Machine-learning estimates (not first-principles results)

When CaPtF6(01-12)/SnO2(100) is calculated with ML-r²SCAN+rVV10 with HSE06 band edges, the valence offset (film less substrate) is -0.35 eV.
We ran ML-r²SCAN on Fe3Ni7Sb4P2 in No. 65 and found that its predicted band gap is 0.00 eV.
We ran ML-HSE on a substitutional P impurity at the O site in BaAgB9O15 in No. 161 (remark: further charges may be stable) and found that its transition level above valence band (+1/0) is 1.66 eV.
When a Ni(111) coating on ScB2(10−11) is calculated with ML-r²SCAN+rVV10 (remark: this method failed a lab check), the work of separation is 3.90 J/m².
We ran ML-r²SCAN on Mg6Zn9Ag4Pd8 in No. 64 and found that its bulk modulus is 106 GPa.
We ran an ML model of a dielectric-dependent hybrid + SOC on the SrGe0.25Ti0.75O3–NaSbO3 heterointerface, strained to NaTa0.75Sb0.25O3 (001) (remark: this method failed a lab check) and found that its hole barrier from the first layer into the second is 1.09 eV.
We ran ML-HSE on the (001) surface of GaNbO3 in Cm (from the bulk band edges) and found that its ionization potential is 5.54 eV.
We ran ML-r²SCAN+D3 on a-As16Ge14Se64Si6 (remark: a learned potential made the glass) and found that its formation energy is -0.15 eV/atom.
When TaB2(10-11) on a Ta(110) substrate is calculated with ML-r²SCAN+rVV10 (remark: this method failed a lab check), the work of separation is 4.62 J/m².
When an Au(001) coating on Ca-terminated CaSnO3(010) is calculated with ML-r²SCAN+rVV10 (remark: this method failed a lab check), the work of separation is 0.85 J/m².
When the SrSnO2(010) surface in No. 29 is calculated with ML-r²SCAN+rVV10, the surface energy is 0.43 J/m².
When Sr2Mg8Al2Tl in No. 8 is calculated with ML-r²SCAN, quasi-harmonic to first order, the mean linear thermal expansion at 300 K by r2SCAN is 18.9 10⁻⁶/K.